Within ML-r2SCAN meta-GGA, amorphous Co39Hf25Mo36 (remark: a learned potential made the glass) is found to have a mass per unit volume of 11.31 g cm⁻³. Within an ML model of a dielectric-dependent hybrid + spin-orbit coupling, a β-Al0.75In0.5Ga0.75O3/β-Ga1.5Al0.5O3 heterostructure, pseudomorphic on β-Al0.75Ga1.25O3(010) (remark: this method failed a lab check) is found to have a VBM of β-Al0.75In0.5Ga0.75O3 relative to β-Al0.5Ga1.5O3 of 0.04 eV. CsRb3Na4Br8 (space group R-3m, #166) was studied in ML-r2SCAN+rVV10, where its effective mass of holes equals 3.22 m₀. Within ML-r2SCAN+rVV10, Ir(001) on Mo-ended MoC(0001) (tungsten carbide structure) (remark: this method failed a lab check) is found to have a work of separation of 6.24 J/m2. Within ML-r2SCAN+rVV10, BaAg2SnSe4 (space group I222, #23) is found to have a bulk modulus B of 37.3 GPa. crystalline CuNb on an a-HfO2 substrate was studied in ML-r2SCAN meta-GGA (remark: a learned potential made the glass), where its unrelaxed interfacial separation energy per unit area equals 2.88 J/m2. BaAlIn2BiSe6S2 (space group P-1, #2) was studied in ML-r2SCAN+rVV10, where its average electron effective mass equals 0.60 m₀. Ce at the Sc position (Ce_Sc) in scandium disilicate (Sc2Si2O7) (space group Fd-3m, #227) was studied in ML-HSE06 hybrid DFT (remark: further charges may be stable), where its (0/+1) thermodynamic transition level above the valence band edge equals 2.93 eV.